Surrogate-model predictions (not calculations)

Ca3 Er1 Se4 in Cmmm, orthorhombic
functional: ML-r2SCAN+rVV10
reflectance at 550 nm: 8.4 %

Cl1 Cs3 O1 in Pm-3m, cubic
functional: ML-r2SCAN shifted to the HSE06 gap
index of refraction n for 589 nm light: 1.80

SiNi2O4 in P21/m
functional: ML-DFT (r2SCAN)
band strength A of the most intense IR absorption: 844 km/mol

Al1 Ga3 La2 Rh4 in P-4m2, tetragonal
functional: ML-DFT (r2SCAN)
resistivity × MFP along the best axis: 14.3 ×10⁻¹⁶ Ω m²